Properties predicted by machine learning for known or invented materials:

SrAgSeF (Cmcm, No. 63) / ML-r2SCAN / mean energy of the longitudinal polar phonons 25.2 meV
Ca2Zr3O8 (C2/m) / ML-r2SCAN / mean energy of the longitudinal polar phonons 74.5 meV
YSiSe3 (R-3, No. 148) / ML-r2SCAN+rVV10 and r2SCAN / mean energy of the longitudinal polar phonons 27.4 meV
Gd6O8S (R-3, No. 148) / ML-r2SCAN / mean energy of the longitudinal polar phonons 59.3 meV
La6Hf2SnN6O6 (P4/nmm, No. 129) / ML-r2SCAN / mean energy of the longitudinal polar phonons 57.0 meV
BiTaO4 (P-31m) / ML-r2SCAN / mean energy of the longitudinal polar phonons 62.1 meV
UO2F2 (Cmcm, No. 63) / ML-r2SCAN+rVV10 and r2SCAN / mean energy of the longitudinal polar phonons 54.1 meV
Zn2TeS (C2) / ML-r2SCAN / mean energy of the longitudinal polar phonons 33.5 meV
Rb2NaVSnSeS5 (P-1, No. 2) / ML-r2SCAN+rVV10 and r2SCAN / mean energy of the longitudinal polar phonons 20.7 meV
LaAlCr2TeO10 (Pmmm, No. 47) / ML-r2SCAN / mean energy of the longitudinal polar phonons 60.7 meV
Tl2In2TeSe3 (Aem2) / ML-r2SCAN+rVV10 and r2SCAN / mean energy of the longitudinal polar phonons 13.4 meV
LiVGaSe3 (Cm, No. 8) / ML-r2SCAN / mean energy of the longitudinal polar phonons 32.3 meV